Estimates for ideal, clean interfaces

Calculations on Pm-3m YbHg(110) on Fd-3m La2Zr2O7(110) with estimated r2SCAN+rVV10 (remark: this method failed a lab check: work of separation) yield an ideal work of separation of 1.16 J/m2.
With estimated r2SCAN+rVV10, we obtain for the Pd(111)–β-NaFeO2-type LiGaO2(010) interface (remark: this method failed a lab check: a work of adhesion's change between two substrates) an ideal work of separation of 1.41 J/m2.
Calculations on the orthorhombic PdSi(111)/cubic VN(100) interface with estimated r2SCAN+rVV10 yield an ideal work of separation of 1.42 J/m2.
With estimated r2SCAN+rVV10, we obtain for the monoclinic TaSb2(10-1)/orthorhombic Mo2C(101) interface an ideal work of separation of 2.28 J/m2.
Calculations on the trigonal Ti2O(10-10)/rhombohedral KPrS2(10-14) interface with estimated r2SCAN+rVV10 (remark: this method failed a lab check: work of separation) yield an ideal work of separation of 1.54 J/m2.
Calculations on Pnma TiSi(110) on P4/mmm CuAu(001) with estimated r2SCAN+rVV10 yield an ideal work of separation of 3.42 J/m2.
Calculations on the NaCl-type ThGe(100)/rock-salt NdTe(100) interface with estimated r2SCAN+rVV10 yield an ideal work of separation of 1.61 J/m2.
Calculations on Cmcm HfSi2(010) on R-3 ZnTiO3(0001) with estimated r2SCAN+rVV10 (remark: this method failed a lab check: work of separation) yield an ideal work of separation of 1.85 J/m2.
With estimated r2SCAN+rVV10, we obtain for the trigonal MgI2(0001)/rhombohedral Ca2Pt3O8(0001) interface an ideal work of separation of 0.32 J/m2.
With estimated r2SCAN+rVV10, we obtain for the hexagonal VB2(10-12)/tetragonal TaO2(100) interface an ideal work of separation of 1.98 J/m2.
With estimated r2SCAN+rVV10, we obtain for the Pb(001)–BN(110) (zinc blende type) interface (remark: this method failed its lab check) an ideal work of separation of 0.59 J/m2.
With estimated r2SCAN+rVV10, we obtain for Pnma SrH2(001) on Pmn21 Cu2CdSiSe4(010) an ideal work of separation of 0.97 J/m2.
Calculations on the rhombohedral Bi4Se3(0001)/trigonal NiTe2(0001) interface with estimated r2SCAN+rVV10 yield an ideal work of separation of 0.44 J/m2.
Calculations on the tetragonal TiAl3(112)/orthorhombic Pd2B(101) interface with estimated r2SCAN+rVV10 yield an ideal work of separation of 3.58 J/m2.
With estimated r2SCAN+rVV10, we obtain for I4/mcm Mo2B(001) on Pm-3n Mo3Ga(100) an ideal work of separation of 5.13 J/m2.
With estimated r2SCAN+rVV10, we obtain for P4/mbm V3B2(100) on P42/mnm SnO2(110) (remark: this method failed a lab check: work of separation) an ideal work of separation of 2.74 J/m2.
Calculations on P63/mmc RhTe(10-10) on P4/nmm LaOCl(001) with estimated r2SCAN+rVV10 (remark: this method failed a lab check: work of separation) yield an ideal work of separation of 0.21 J/m2.
Calculations on the Ru(0001)–Ca-terminated orthorhombic perovskite-type CaTiO3(010) interface with estimated r2SCAN+rVV10 (remark: this method failed a lab check: a work of adhesion's change between two substrates) yield an ideal work of separation of 1.11 J/m2.
Calculations on the cubic YZn(110)/cubic Mo3Si(100) interface with estimated r2SCAN+rVV10 yield an ideal work of separation of 3.23 J/m2.
With estimated r2SCAN+rVV10, we obtain for the rhombohedral Ba2NF(10-14)/tetragonal LaCuOS(102) interface an ideal work of separation of 1.05 J/m2.
Calculations on the tetragonal Ta2Se(001)/tetragonal Ta4N5(001) interface with estimated r2SCAN+rVV10 yield an ideal work of separation of 1.07 J/m2.
With estimated r2SCAN+rVV10, we obtain for the CsCl-type ThTe(110)/WC-type MoP(0001) interface an ideal work of separation of 3.14 J/m2.
With estimated r2SCAN+rVV10, we obtain for the K(110)–rock salt-type CaO(110) interface (remark: this method failed a lab check: a work of adhesion's change between two substrates) an ideal work of separation of 0.63 J/m2.
Calculations on the CaCu5-type ThIr5(0001)/tetragonal CuAu(001) interface with estimated r2SCAN+rVV10 yield an ideal work of separation of 4.35 J/m2.
With estimated r2SCAN+rVV10, we obtain for the L12 NbIr3(110)/orthorhombic La3TaO7(001) interface (remark: this method failed a lab check: work of separation) an ideal work of separation of 2.6 J/m2.
With estimated r2SCAN+rVV10, we obtain for the rutile IrO2(110)/tetragonal RbN3(001) interface (remark: this method failed a lab check: work of separation) an ideal work of separation of 1.49 J/m2.
With estimated r2SCAN+rVV10, we obtain for the hexagonal BeO(11-20)/orthorhombic BaGeO3(001) interface an ideal work of separation of 0.73 J/m2.
With estimated r2SCAN+rVV10, we obtain for the trigonal CaMg2As2(10-11)/orthorhombic Sr2In2O5(100) interface an ideal work of separation of 1.82 J/m2.
Calculations on the cubic Sc3InN(111)/hexagonal ZnO(10-10) interface with estimated r2SCAN+rVV10 (remark: this method failed a lab check: work of separation) yield an ideal work of separation of 2.78 J/m2.
Calculations on the tetragonal BaNb7O9(001)/orthorhombic AuSn4(010) interface with estimated r2SCAN+rVV10 yield an ideal work of separation of 0.77 J/m2.
With estimated r2SCAN+rVV10, we obtain for the Bi(0001)–rock salt-type BaO(110) interface (remark: this method failed a lab check: a work of adhesion's change between two substrates) an ideal work of separation of 0.64 J/m2.
Calculations on the rutile IrO2(100)/monoclinic YTaO4(010) interface with estimated r2SCAN+rVV10 (remark: this method failed a lab check: work of separation) yield an ideal work of separation of 2 J/m2.